Surrogate-model predictions for materials that may not exist (not first-principles results):

[ML-HSE06 on a learned potential's paths] AuBS2 (I-42d), Au migration by the vacancy mechanism, charge: 1, path: the easiest: diffusion barrier = 0.46 eV